Predictions of a model fitted to DFT

ML-r2SCAN meta-GGA run on InAlAs2(110) with a Pd2Ge overlayer finished: specific interface energy γi = 0.7 J m-2
ML-r2SCAN meta-GGA run on amorphous ZnO–SnO2–In2O3–Ga2O3 (80.6 mol% ZnO, 14.7 mol% SnO2, 2.6 mol% In2O3, 2.1 mol% Ga2O3) (remark: a learned potential made the glass) finished: static dielectric constant ε0 = 13
ML-r2SCAN with hybrid band edges run on a-B0.9Si0.1O1.13N0.28/GaN insulator-semiconductor interface (remark: a learned potential made the glass; this method failed a lab check) finished: band offset CBM(B0.9Si0.1O1.13N0.28) − CBM(GaN) = 4.4 eV
an ML model of the study of adsorption in HSE06 (starting from r2SCAN's structures) run on Y3Pd4Ga7 (space group C2/m, monoclinic), (001) slab finished: hybrid-DFT (HSE06) adsorption energy for *H = -0.4 eV